Machine-learning estimates, not calculations

1. BaTiO3(110) (P4mm)/Ga2AsP(112) (P-4m2) [zincblende (110)] stack: estimated r²SCAN+rVV10 work of separation 1.27 J/m²
2. LuRh2(110) (Fd-3m)/Rh2O3(001) (Pbcn) stack: estimated r²SCAN+rVV10 (remark: this method failed a lab check: work of separation) work of separation 4.62 J/m²
3. Ce(111)–fluorite-type SrF2(110) interface: estimated r²SCAN+rVV10 (remark: this method failed a lab check: a work of adhesion's change between two substrates) work of separation 0.8 J/m²
4. YScO3(001) (Pnma)/SrSnO3(001) (Pnma) stack: estimated r²SCAN+rVV10 work of separation 3.33 J/m²
5. PaIr3(111) (Pm-3m)/ScSb(100) (Fm-3m) stack: estimated r²SCAN+rVV10 work of separation 2.47 J/m²
6. R-3m LaCuO2(01-12) on Fm-3m HgF2(100): estimated r²SCAN+rVV10 work of separation 1.52 J/m²
7. K2HgO2(001) (I4/mmm)/CaO(100) (Fm-3m) stack: estimated r²SCAN+rVV10 work of separation 0.32 J/m²
8. BaPd(010) (Cmcm)/Cd(10-11) (P63/mmc) stack: estimated r²SCAN+rVV10 work of separation 1.36 J/m²
9. RuAl(110)–SiC(10−10) (4H type) interface: estimated r²SCAN+rVV10 (remark: this method failed its lab check) work of separation 3.3 J/m²
10. PtGe2(010) (Pnnm)/WO3(001) (P4/nmm) stack: estimated r²SCAN+rVV10 (remark: this method failed a lab check: work of separation) work of separation 0.62 J/m²
11. R-3m Ba3Nb2O8(01-12) on Fddd Ag2SO4(011): estimated r²SCAN+rVV10 work of separation 1.04 J/m²
12. GaPO4(10-10) (P3121)/LaCuOSe(100) (P4/nmm) stack: estimated r²SCAN+rVV10 work of separation 0.72 J/m²
13. GdScO3(100) (Pnma)/AlGaAs2(100) (P-4m2) [zincblende (110)] stack: estimated r²SCAN+rVV10 work of separation 1.95 J/m²
14. PrMg(110) (Pm-3m)/Co2FeSi(110) (Fm-3m) stack: estimated r²SCAN+rVV10 work of separation 2.99 J/m²
15. Y3Ge4(001) (Cmcm)/Nb5N6(10-10) (P63/mcm) stack: estimated r²SCAN+rVV10 work of separation 2.64 J/m²
16. Nb2GaC(0001) (P63/mmc)/KMgF3(100) (Pm-3m) stack: estimated r²SCAN+rVV10 (remark: this method failed a lab check: work of separation) work of separation 0.88 J/m²